Estimates for ideal, clean interfaces

[estimated r2SCAN+rVV10] film of bcc Na(100) on NiAs-type RhTe(10-10): interface separation energy = 1.24 J/m2
[estimated r2SCAN+rVV10] Pnma SrRuO3(010) on Pm-3m ScAl3(110): interface separation energy = 4.3 J/m2
[estimated r2SCAN+rVV10] film of orthorhombic PtGeSe(010) on cubic ScNiSb(100): interface separation energy = 1.91 J/m2
[estimated r2SCAN+rVV10] Fd-3m MgCu2(100) on Pm-3m YZn(100): interface separation energy = 2.86 J/m2
[estimated r2SCAN+rVV10] I-43m Pd16S7(110) on C2/m CuAl(11-2): interface separation energy = 3.28 J/m2
[estimated r2SCAN+rVV10] film of hexagonal LaGa2(10-12) on chalcopyrite ZnSnSb2(110) (remark: this method failed a lab check: work of separation): interface separation energy = 1.67 J/m2
[estimated r2SCAN+rVV10] film of hcp Os(10-11) on hexagonal Co(0001): interface separation energy = 5.45 J/m2
[estimated r2SCAN+rVV10] Pnma SrZrO3(001) on P42/nmc Zn3P2(100): interface separation energy = 1.22 J/m2
[estimated r2SCAN+rVV10] P4/mbm Ta3B2(110) on P42/mnm TaO2(100): interface separation energy = 2.94 J/m2
[estimated r2SCAN+rVV10] film of cubic ZrB12(111) on hexagonal Zr3Al3C5(0001): interface separation energy = 3.24 J/m2
[estimated r2SCAN+rVV10] film of cubic TiRu(100) on tetragonal Sr2ZnN2(001) (remark: this method failed a lab check: work of separation): interface separation energy = 2.02 J/m2
[estimated r2SCAN+rVV10] Pm-3m SmRh(111) on F-43m ZnTe(111)A (remark: this method failed a lab check: work of separation): interface separation energy = 1.76 J/m2
[estimated r2SCAN+rVV10] film of cubic TbHg(100) on monoclinic GdNbO4(010) (remark: this method failed a lab check: work of separation): interface separation energy = 1.89 J/m2
[estimated r2SCAN+rVV10] film of tetragonal Mo5Si3(110) on hexagonal CuS(0001): interface separation energy = 3.14 J/m2
[estimated r2SCAN+rVV10] film of cubic HfW2(100) on rhombohedral Ni3S2(10-11): interface separation energy = 3.78 J/m2
[estimated r2SCAN+rVV10] F-43m InP(100) on P63/mmc AgCoO2(10-10): interface separation energy = 1.43 J/m2